Machine-learning estimates (not first-principles results).

[an ML model of the study of adsorption in HSE06+D4 (starting from r²SCAN's structures)] Rh6RuIn5 (Cmmm), (010) surface: E_ads(O) from HSE06+D4 = 0.99 eV
[an ML model of the study of adsorption in HSE06+D4 (starting from r²SCAN's structures)] monoclinic As5Cu3Li3Te10Ti8 (20-1) surface (C2/m): E_ads(S) from HSE06+D4 = -0.60 eV
[ML-r²SCAN] tetragonal Hf2O7Sr3 (100) surface (I4/mmm): meta-GGA (r2SCAN) adsorption energy for *F = -0.17 eV
[ML-RPBE] PtNb2 (P31m), (10-12) surface: ΔE_H (RPBE) = -0.77 eV
[an ML model of the study of adsorption in HSE06 (starting from r²SCAN+rVV10's structures)] V9Sn3NO2 (Pmn21), (100) surface: E_ads of CO (HSE06) = -2.25 eV
[ML-r²SCAN] rhombohedral CsO12W4 (01-12) surface (R-3m): meta-GGA (r2SCAN) adsorption energy for *H = -0.69 eV
[ML-r²SCAN] orthorhombic Ag4Ga4Sr3 (101) surface (Immm): meta-GGA (r2SCAN) adsorption energy for *S = -2.32 eV
[ML-r²SCAN] orthorhombic Sc2Si (210) surface (Pnma): r2SCAN-calculated adsorption energy E_ads for CO = -2.97 eV
[an ML model of the study of adsorption in HSE06 (starting from r²SCAN's structures)] Mo2HfSi (I4/mmm), (112) surface: HSE06 adsorption energy of S = -2.98 eV
[ML-RPBE] rhombohedral C3In2La5 (01-12) surface (R-3m): ΔE_H (RPBE) = -0.65 eV
[an ML model of the study of adsorption in HSE06 (starting from r²SCAN's structures)] orthorhombic ordered Zr4.5Ti1.5PN2 (111) surface (Amm2): E_ads of OH (HSE06) = -2.72 eV
[an ML model of the study of adsorption in HSE06+D4 (starting from r²SCAN's structures)] monoclinic Mg4NiO5 (31-2) surface (C2/m): E_ads(H) from HSE06+D4 = 1.12 eV